ML-r²SCAN+rVV10, without spin-orbit coupling, averaged at 300 K, over all directions gives BeSnAsP (P1) a mean hole mass of 0.3 mₑ.